compound & symmetry & method & reflectance (λ = 450 nm) [%] \\
\hline
PrSb2Pd4S3 & P63/mmc, #194 & ML-r2SCAN & 42.9 \\